{"formula": "La2Au2Bi", "sg": "No. 65", "xc": "ML-r²SCAN+rVV10", "imaginary part of the interband dielectric function at 3 eV": 12.3}
{"formula": "film of FePt(001) on Ba2HfS4(110)", "xc": "ML-r²SCAN+rVV10 with HSE06 band edges", "remark": "this method failed a lab check", "hole barrier height [eV]": 2.07}
{"formula": "Ba4Cu2WMoO12", "sg": "P4/m", "xc": "ML-HSE06 hybrid DFT", "predicted band gap with SOC [eV]": 3.04}
{"formula": "(010)-oriented Hf2Co2Sn surface", "sg": "No. 65", "xc": "ML-r2SCAN meta-GGA", "isotropic part of the surface stress tensor (positive for tension) [N/m]": 1.46}
{"formula": "FeSi2O5", "sg": "No. 57", "xc": "ML-r²SCAN+U", "net magnetic moment μ [μB per atom]": 0.000}
{"formula": "Cs4SrP6O18", "sg": "No. 159", "xc": "ML-r²SCAN shifted to the HSE06 gap", "optical absorption edge at 10 μm⁻¹ (direct transitions only) [eV]": 8.75}
{"formula": "Y5Pt4", "sg": "Pnma", "xc": "ML-r2SCAN meta-GGA", "universal anisotropy factor AU": 0.68}
{"formula": "VRh3(111) deposited on NbP(103)", "xc": "ML-r²SCAN+rVV10", "contact potential [eV]": 0.17}